Sm₆BaGa in P4/mmm / ML-DFT-r2SCAN / best-axis ρλ 22 ×10⁻¹⁶ Ω m²
amorphous ZrIrMg (atomic ratio Zr:Ir:Mg = 50:43:7) / ML-DFT-r2SCAN (remark: a learned potential made the glass) / mean coordination number ⟨r⟩ 12
Na3ThF7 in Cm / ML-DFT-r2SCAN / estimated minimum vertical band gap in the presence of SOC 7.0 eV
Ge₃Zr₂In in Cmmm / ML-DFT-r2SCAN / L* value 79
Ta₄NiAl in P4/mcc / ML-DFT-r2SCAN / energy width ΔE of the hyperbolic window 0.00 eV
Rh2WSn in Pmmn / ML-DFT-r2SCAN / reflectivity for light of wavelength 650 nm 54 %
LaCo₄Sn₇Au in P2 / ML-DFT-r2SCAN / D(EF) 0.38 per eV per atom
SrCdSn₆ in P4/mmm / ML-DFT-r2SCAN / total DOS at the Fermi energy calculated with SOC 0.44 per eV per atom
YCuSb in P6₃mc / ML-DFT-r2SCAN / resistivity–mean free path product along the worst axis 45 ×10⁻¹⁶ Ω m²
PtYPdBi in Amm2 / ML-DFT-r2SCAN / RMS Fermi velocity 5.5 ×10⁵ m/s
platinum(IV) sulfate (Pt(SO₄)₂) in P2₁/c / ML-r2SCAN shifted to the HSE06 gap / direct optical absorption onset E_onset at 1 μm⁻¹ 3.5 eV
P-6m2 TaN(11-20) on P-3m1 Ba5Nb4O15(0001) / ML-r2SCAN+rVV10 / interface dipole potential step ΔV 2.6 eV